Estimates for ideal, clean interfaces

When Pnma Ni₃B(010) covered by Im-3m Mo(100) is calculated with ML-estimated r2SCAN+rVV10, the work per unit area to separate the interface into two free surfaces is 5.27 J/m².
When P63/mmc Ti2AlN(10-10) on Fm-3m NaI(100) is calculated with ML-estimated r2SCAN+rVV10 (remark: this method failed a lab check: work of separation), the work per unit area to separate the interface into two free surfaces is 0.36 J/m².